Approximate values: calculated results with some random noise added.

The electron Schottky barrier shift ΔφBn that approximate HSE06 (VASP, unrelaxed, k points: 2) assigns to B substituting for Si in plane 4 (site 4, 4 Si neighbors) at the a-Ti0.50Si0.50/Si interface, sample 14 is about 0.5 eV.
Note that the approximate r2SCAN interface segregation energy with respect to a bulk-like site in GaN for Cu as an interstitial at the interface of Al0.25Ga0.75N on GaN(0001) (2.85×10¹⁴ per cm²) is about -0.10 eV.
[approximate HSE06] The metastable (+6/+5) transition level below the conduction band for the carbon-hydrogen pair (C_O–H_i) in monoclinic HfO2 (remark: C_O–H_i(+5) may not be converged) is 4.73 eV.
Approximate r2SCAN (VASP, on a learned potential's structure, mesh ang: 45) segregation energy per point defect for the O-doped Ru (10-11) GB (substitutional, tight site): -1.4 eV.
The short answer is that the approximate HSE06 interface segregation energy with respect to a bulk-like site in Si0.25Ge0.75 for the Ge/Si0.25Ge0.75(001) heterojunction with an interfacial Ge or Si atom replaced by Sb (1.59×10¹⁴ per cm²) (remark: the alloy is an ordered stand-in) is 0.0 eV.
The conduction band offset of β-Al0.25In0.5Ga1.25O3 with respect to β-AlGaO3 that approximate dielectric-dependent hybrid+SOC assigns to β-AlGaO3/β-Al0.25In0.5Ga1.25O3 on β-Ga2O3(010) is -1.6 eV.
Note on S on C's site next to S on C's site in C (Fd-3m): (+2/+1) double donor level below the conduction band with approximate HSE06 is 2.3 eV.
For the peak energy of the highest guest-atom jump of nitrogen-vacancy-assisted migration of nitrogen-site phosphorus in hexagonal BN (1+ charge state), approximate r2SCAN yields about 4.80 eV.
In approximate r2SCAN with HSE06 band edges, the barrier height ΦBp associated with largely disordered Pb3Ru on top of Al2O3, interfacial oxygen 7 nm⁻² (remark: a learned potential made the glass; doubtful) is 3.57 eV.
Question: For the platinum-selenium pair (Pt_Si–Se_Si) in Si, what is the (+1/0) donor level above the valence band in approximate HSE06? Answer: about 0.5 eV.
For In0.125Al0.875P0.4375Sb0.5625/Zn0.8125Mg0.1875S0.3125Se0.0625Te0.625, (110) orientation, at the in-plane lattice constant of InP, the valence band offset of In0.125Al0.875P0.4375Sb0.5625 with respect to Zn0.8125Mg0.1875S0.3125Se0.0625Te0.625 at the approximate HSE06+SOC level of theory is about 0.44 eV.
